VKBr3 (P63cm) was studied in ML-HSE06, where its estimated energy gap equals 4.12 eV.